Estimates for ideal, clean interfaces

magnesium hydride (101) (P4_2/mnm)/yttrium orthoaluminate (110) (Pnma) interface | ML-predicted r²SCAN+rVV10 | interfacial work of separation: 1.6 J m⁻²
Mo3Ge(110) (Pm-3n)/beryllium sulfide (110) (F-43m) interface | ML-predicted r²SCAN+rVV10 (remark: this method failed a lab check: work of separation) | interfacial work of separation: 1.77 J m⁻²
Ti3AlC(100) (Pm-3m)/GaO2H(100) (Pnma) interface | ML-predicted r²SCAN+rVV10 (remark: this method failed a lab check: work of separation) | interfacial work of separation: 1.44 J m⁻²
Pd4Se(001) (P-42_1c)/rubidium hexachlorostannate (100) (Fm-3m) interface | ML-predicted r²SCAN+rVV10 (remark: this method failed a lab check: work of separation) | interfacial work of separation: 0.47 J m⁻²
Gd2BiO2(001) (I4/mmm)/Mo3Ge(100) (Pm-3n) interface | ML-predicted r²SCAN+rVV10 | interfacial work of separation: 2.93 J m⁻²
HZO(001) (P-1) [baddeleyite (001)]/Bi2TeO5(100) (Aem2) interface | ML-predicted r²SCAN+rVV10 | interfacial work of separation: 1.01 J m⁻²
zinc(0001) deposited on zinc blende-structured boron nitride (110) | ML-predicted r²SCAN+rVV10 (remark: this method failed its lab check) | interfacial work of separation: 0.62 J m⁻²
titanium aluminum carbide 312 (0001) (P6_3/mmc)/molybdenum disilicide (101) (I4/mmm) interface | ML-predicted r²SCAN+rVV10 | interfacial work of separation: 4.23 J m⁻²